Values estimated by a neural network for real and hypothetical materials (not first-principles results):

1. CaLa3Y8Mg4N4 (No. 123): ML-HSE06 estimated energy gap 0.00 eV
2. junction between Ga0.625In0.375As and Al0.4375Ga0.5625As0.8125Sb0.1875, strained to Ge (110): ML-HSE06+SOC (remark: this method failed a lab check) barrier height for electrons going from In0.375Ga0.625As to Al0.4375Ga0.5625As0.8125Sb0.1875 0.51 eV
3. Ta2B2N (No. 187): ML-r2SCAN estimated energy gap 0.00 eV
4. Y0.73Zr0.16Co0.11 amorphous alloy: ML-r2SCAN (remark: a learned potential made the glass; the modulus is about 15% above a fully relaxed glass's) tensile modulus 40.9 GPa
5. amorphous Si88Bi12 oxide: ML-r2SCAN+rVV10 (remark: a learned potential made the glass) energy of formation -2.83 eV/atom
6. Ca16FeSi7O40 (Cm), (22-1) surface: ML-r2SCAN surface energy per unit area 0.85 J/m²
7. Pd3Co2S10 (001) surface (No. 12): ML-r2SCAN+rVV10 work function Φ 5.52 eV
8. Pb3Te2I2 (No. 12): ML-r2SCAN+rVV10 (remark: without LO-TO splitting) ω_max(Γ) 129 1/cm
9. a-Hf0.57Ba0.22Sr0.21O1.57: ML-r2SCAN with HSE06's shift (remark: a learned potential made the glass; this method failed a lab check) estimated optical band gap (Tauc) 5.32 eV
10. KPrSiS4 (No. 4): ML-r2SCAN and r2SCAN+rVV10 static dielectric constant 9.4
11. YRuGe3 (No. 107): ML-r2SCAN formation energy -0.54 eV/atom
12. La4Ag4S2N3F4 (Pmc21): ML-r2SCAN plasma frequency 1.64 eV
13. Sr3Ta6Si4O26 (No. 189), F at the O position (F_O), at the defect's most favorable μ limit: ML-r2SCAN with HSE06 band edges (remark: further charges may be stable) formation energy with the Fermi level at midgap -1.61 eV
14. La6Ge2B4N9 (P4/mmm): ML-r2SCAN shear modulus 66 GPa
15. Mn2Rh3Sb (10-14) surface (No. 164): ML-r2SCAN surface energy per unit area 1.58 J/m²
16. BaCdH20C6Br6N2 (No. 62): ML-r2SCAN+rVV10 effective hole mass 3.5 m_e
17. Lu on ZnO(000-1): ML-r2SCAN interface energy per unit area -7.10 J/m²
18. amorphous Ge23Si32Se29Te16: ML-r2SCAN (remark: a learned potential made the glass) static relative permittivity 13.3
19. Y3IrPd2In3 (No. 189): ML-r2SCAN plasma frequency 3.58 eV
20. Ag8Al7O12(AsO4) (P1): ML-r2SCAN (remark: without LO-TO splitting) ω_max(Γ) 896 1/cm
21. Sr6TiO8 (No. 225), La at the Sr position (La_Sr): ML-HSE06 (remark: further charges may be stable) (0/+1) defect level above the top of the valence band 3.81 eV
22. LaFeOS2 (No. 29), calculated at 300 K: ML-r2SCAN monoisotopic lattice thermal conductivity 3.6 W/m·K
23. Pd(111)–InTaO4(010) (wolframite type) interface: ML-r2SCAN+rVV10 with HSE06 band edges n-SBH 2.38 eV
24. TiAl8Ge7B8O40 (No. 150): ML-r2SCAN formation energy -2.58 eV/atom